Estimated by a model fitted to DFT

Si (elemental silicon), Cr–O complex (Cr_i–O_Si) by estimated HSE06 => binding energy for (O_Si–Cr_i)^{1+} from O_Si^{0} + Cr_i^{1+} (positive if bound) 1.35 eV
GaAs (gallium(III) arsenide), F–Ca complex (F_i–Ca_Ga) by ML-HSE06 => binding energy for (Ca_Ga–F_i)^{2-} from Ca_Ga^{1-} + F_i^{1-} (positive if bound) 0.12 eV
AlN (aluminium nitride), Te–B complex (TeN–BAl) by ML-predicted HSE06 => binding energy for neutral defects (positive if bound) 1.7 eV
alpha-Al2O3 (space group R-3c), Sc on Al's site next to Ta on Al's site by surrogate HSE06 => binding energy for Fermi energy at the conduction band edge (positive if bound) 0.76 eV